## hexagonal Cs2ClF in No. 182
ML-r2SCAN+rVV10 results
hole effective mass along c: 6.1 m₀

## orthorhombic cesium lithium thallium antimonide Cs2LiTlSb2 in No. 72
ML-r2SCAN+rVV10 results
hole effective mass along c: 0.62 m₀

## monoclinic barium copper neptunium sulfide BaCuNpS3 in No. 15
ML-r2SCAN results
hole effective mass along c: 2.21 m₀

## orthorhombic AgBaPS4 in No. 33
ML-r2SCAN results
hole effective mass along c: 2.54 m₀

## YSc3Te6 in P21/m
ML-r2SCAN+rVV10 results
hole effective mass along c: 0.46 m₀

## BaLaUS4 in I222
ML-r2SCAN+rVV10 results
hole effective mass along c: 5.8 m₀

## tetragonal Al2TeSe4 in No. 87
ML-r2SCAN results
hole effective mass along c: 1.42 m₀

## tetragonal Na2HgSiSe4 in No. 82
ML-r2SCAN+rVV10 results
hole effective mass along c: 0.81 m₀